Formula	Symmetry	Theory	Remark	Result
Hf2Se in bilayer form	-	ML-r2SCAN+rVV10	this method failed a lab check	W_sep 0.51 J m-2
In2O2IBr	P1	ML-r2SCAN+U	-	effective mass of electrons 0.27 m_0